ML-HSE06 predicts that NaO₂ (I4₁/acd) has an estimated band gap of 2.1 eV.

ML-HSE06 gives Sn₂H₆S (Pbcn) an estimated band gap of 3.7 eV.

ML-HSE06 gives Li₂NdTlSe₃ (P3) (remark: 4f levels left out) an estimated band gap of 2.4 eV.

ML-HSE06 predicts that Sr2Sn3Se5 (C2) has an estimated band gap of 1.3 eV.

ML-HSE06 predicts that Sn₂Sb₄Ir₃Se₅ (R3m) has an estimated band gap of 0.0 eV.

ML-HSE06 gives Cu2Ga2GeZrS8 (C2) an estimated band gap of 1.7 eV.

ML-HSE06 gives SnKS₄ (P1̄) an estimated band gap of 2.4 eV.

ML-HSE06 predicts that Pd₄TeAs (C2/c) has an estimated band gap of 0.0 eV.

ML-HSE06 gives CuCaI₂ (C2/m) an estimated band gap of 2.8 eV.

ML-HSE06 predicts that Ge₂SiS₆ (Pbca) has an estimated band gap of 3.2 eV.

ML-QSGW gives W₂TaLuLiN₇ (Pnnm) an estimated band gap of 3.0 eV.

ML-HSE06 predicts that NaEuMoO₅H (Imm2) has an estimated band gap of 1.1 eV.

ML-HSE06 gives GeAs₂Se₄ (Cm) an estimated band gap of 0.7 eV.

ML-HSE06 gives TaInF₃ (P2₁/c) an estimated band gap of 0.4 eV.

ML-HSE06 predicts that ordered Ca₃BiTe₀.₇₅Se₀.₂₅ (P6₃mc) has an estimated band gap of 0.5 eV.

ML-HSE06 gives LiHfCoH6 (F-43m) an estimated band gap of 0.6 eV.

ML-HSE06 predicts that KCuPO4·H2O (P21/c) has an estimated band gap of 4.1 eV.

ML-HSE06 gives Ga₂Ir₄SrSi₄ (I4̄2m) an estimated band gap of 0.5 eV.

ML-HSE06 gives Bi₃GaAl₃ (Cmc2₁) an estimated band gap of 0.0 eV.

ML-HSE06 gives CdCu₂SiSeS₃ (Pmn2₁) an estimated band gap of 2.1 eV.

ML-HSE06 predicts that Al₆ZnOs₄Si (C2/c) has an estimated band gap of 1.0 eV.

ML-HSE06 predicts that TaNbCd2O7 (P1) has an estimated band gap of 4.0 eV.

ML-HSE06 gives TbFrSi₄Te₁₀ (I4̄) (remark: 4f levels left out) an estimated band gap of 2.2 eV.

ML-HSE06 predicts that SnCuPdY (F4̄3m) has an estimated band gap of 0.0 eV.